Estimated by a model fitted to DFT

We ran ML-predicted r2SCAN+rVV10 on tetragonal BaHfN₂(001) with a CrB-type TaB(001) overlayer (remark: this method failed a lab check: work of separation) and found that its work of separation W_sep is 2.01 J m⁻².